Estimates, from a fitted model

For each compound: ML-estimated band gap [electron volts]; ML-estimated static relative permittivity
H2Hf3O8Sr: 5.23, 20.9
Gd0.3KFe0.7Te2O8: 2.39, 11.6
Zn2GeSe4: 2.11, 10.2
BrO4Sb3: 2.90, 15.8
In2LaSe4: 1.17, 21.8
AlO0.1N0.9: 5.70, 9.4
BaFeO4Sc: 2.49, 18.2
BiCo3O6: 1.18, 18.1
AlCl6La: 6.80, 6.9
Mg0.1Mn0.9SiN2: 3.69, 11.3
Sr3Bi1.06Br0.0194N0.9506O0.05 (Pm-3m, cubic): 0.87, 25.4
In2S3TeTl2: 1.91, 29.8
RbVSe0.04Cu2S3.96: 1.43, 8.1
I6K2Zr (P21/c): 2.21, 8.7
Cs2KN6RhS6: 2.27, 6.4
Mo3O18Sr2V4: 1.56, 9.6
Ga0.71In0.29As0.3Sb0.7: 0.52, 15.8
Ge2Hg3O8Rb2: 2.97, 9.2
K2La2Sb2Se9: 1.48, 18.9
AgDyS2 (Pnma, orthorhombic): 2.44, 14.9
HfMgSc2Se6: 1.39, 21.2
Te0.4365PbSe0.35S0.2O0.0135: 0.35, 290
Ru0.9V0.1O2: 0.53, 18.1
SiAsSe3: 1.72, 15.5